In place of calculations or measurements, all entries below give a machine-learned model's estimate of what the named method would yield. Some random noise has been added.

This section concerns Au at an interstitial site immediately neighbouring an extra O atom between lattice sites in GaSb, whose pair dissociation energy (energy needed to split the neutral pair into isolated neutral defects) in ML-HSE06 is about 0.6 eV.
ML-HSE06 pair binding strength (energy by which the neutral pair lies below its separate neutral constituents) for the F interstitial and H occupying one O site on neighbouring sites in SnO2 (P42/mnm): about 2.47 eV.
Q: What is the ML-HSE06 trapping energy (energy released when the neutral cluster binds one more neutral interstitial) for an interstitial Pt atom held at a monovacancy with four Te substituted in its first shell in silicon? A: about 0.8 eV.
In this work, the pair binding energy (energy of the isolated neutral defects minus that of the neutral pair) for the Na_i defect directly beside interstitial vanadium in SiGe, ordered as zinc blende (the real alloy is random) at the ML-HSE06 level is 0.9 eV.
Evaluating the relaxed adhesion energy (work per area to split the interface, minimized over which surface keeps the impurity) for rock salt-type HfC(110) coated with Li(110), with a sheet density of 1.3e15 B atoms per cm² at the boundary (remark: this method has passed no lab check, and failed one on pairs that react) with ML-r2SCAN+rVV10 gives 2.0 J/m2.
The table lists the ML-r2SCAN relaxed interfacial work of separation for an interface holding 1.4e15 C atoms per square centimetre between In(101) and Al-ended 211 MAX-type V2AlC(0001) (remark: not checked against measurements) as 0.64 J/m².
In the case of BeO with the N_O substitutional defect sitting right next to a single P atom replacing O, the binding energy (cost of moving the two defects far apart, all species neutral) from ML-HSE06 is about 2.80 eV.
If you need the work of separation for the Ni(001)-on-X2 oxyorthosilicate-type Y2SiO5(001) interface carrying B impurities at 2.1e14 cm⁻² (remark: not checked against measurements), ML-r2SCAN gives about 1.0 J/m2.
For a system consisting of a pair of adjacent defects in monolayer MoSe2 comprising Sb on the Se sublattice and an added S atom on top of the layer, the ML-HSE06 pair stabilization energy (energy saved by combining two neutral defects into a neutral complex) is 1.2 eV.
Within the ML-r2SCAN approximation, the dopant segregation energy (positive if the dopant prefers the semiconductor interior to every interface site) for Na at an interstitial site where PdGe meets Ge(111) (remark: an idealized interface) takes the value -1.62 eV.
Going by ML-HSE06, the pair binding strength (energy by which the neutral pair lies below its separate neutral constituents) for the Ag-on-Cd substitution and Br occupying one Te site side by side in CdTe should be 1.6 eV.
The predicted neutral complex binding energy for an interstitial Zr atom directly beside a single Mo atom replacing W in WSe2 (P63/mmc), using ML-HSE06, is 1.65 eV.
When TiN(001) in contact with TiSi-ended Mn5Si3-type Ti5Si3(0001) across an interface containing O impurities at 4.9e14 cm⁻² (remark: not checked against measurements) is treated with ML-r2SCAN, the relaxed separation energy per unit area is 1.0 J/m2.
The ML-HSE06 functional places the total binding energy (fully separated minus clustered, neutral charge states throughout) for the P3SnV complex in germanium at 4.9 eV.
Based on ML-HSE06, the defect-pair binding energy (all species neutral, positive for attraction) for the Cd_Si substitutional defect in the first coordination shell of one O atom in an interstitial position in Si (Fd-3m) is estimated at 0.27 eV.
